These calculated values have been blurred a little, so none is exact.

If you need the segregation energy per defect for a (21-30) Ru GB with O solute in interstitial void 1, approximate r2SCAN gives about -2.28 eV.
The predicted valence offset (film less substrate) for trigonal gallium phosphate (10-12) on top of half-Heusler NdPdBi (110) (remark: 4f levels left out), using approximate r2SCAN+rVV10 with HSE06 band edges, is -4.74 eV.
According to approximate HSE06 with spin–orbit coupling, the segregation energy from the bulk for silicon contacted by amorphous Ni0.50Si0.50 (sample 4) with B in place of Si at site 1 of plane 3 (4 neighboring Si atoms) equals about -0.6 eV.
Modelling Cl_i at the Si0.75Ge0.25/Si(001) heterointerface (at a coverage of 1.69 × 10¹⁴ atoms cm⁻²) (remark: the alloy is an ordered stand-in) with approximate r2SCAN, one finds that the segregation energy (from the interior of Si0.75Ge0.25) is about -0.02 eV.
If approximate PBE0 is used for Ga on Hf's site next to Ta on Hf's site in HfZrO4 (Pc, an ordered alloy), the resulting binding energy (positive if they attract) (Ga_Hf(-1) + Ta_Hf(-1) → Ga_Hf–Ta_Hf(-2)) is 0.1 eV.
Within the approximate r2SCAN+rVV10 with HSE06 band edges approximation, the hole barrier for L12 VRh3 (110)/zircon-type hafnium silicate (101) (remark: this method failed a lab check: a barrier's change between two metals on one substrate) takes the value about 3.08 eV.
Result for Zr migration by the vacancy mechanism in Al (Fm-3m, fcc, on Al's site, paired with a vacancy of Al), approximate r2SCAN level, vacancy formation energy: about 0.76 eV.
Result for the interface of CdS1−xTex (x = 0.3125) with ZnS1−xTex (x = 0.9375) (substrate: ZnTe(001)), approximate HSE06 with spin–orbit coupling level, electron barrier from the first layer into the second: 1.11 eV.
The transition level above valence band (+3/-1) obtained with approximate r2SCAN for the N(O)–Ga(Ge) pair in tetragonal GeO2 (remark: Ga_Ge–N_O(+3) has rearranged away from the named sites) is 0.3 eV.
System: C on N's site next to a vacancy of N in h-BN (P63/mmc) (remark: C_N–v_N(+2) has rearranged away from the named sites); functional: approximate PBE0; transition level above valence band (+2/+1): 1.2 eV.
When S in place of Ge or Si at the interface of Si0.5Ge0.5 on Si(110) (1.19×10¹⁴ per cm²) (remark: the alloy is an ordered stand-in) is treated with approximate r2SCAN, the energy relative to the main interface site (in place of Si, in the third atomic layer of Si) is 0.11 eV.
As for Br_i at the GaP/Si(001) heterointerface (at a coverage of 0.84 × 10¹⁴ atoms cm⁻²), the segregation energy (from the interior of Si) with approximate r2SCAN comes out at about 0.3 eV.
The approximate r2SCAN+rVV10 with HSE06 band edges prediction for the hole barrier of orthorhombic V2B3 (010)/monoclinic Ag2SiS3 (001) (remark: this method failed a lab check: a barrier's change between two metals on one substrate) is about 1.7 eV.
With the approximate r2SCAN+rVV10 functional, the work of separation for the cubic zinc telluride (110)/trigonal BaMg2Bi2 (0001) interface works out to 0.35 J/m².
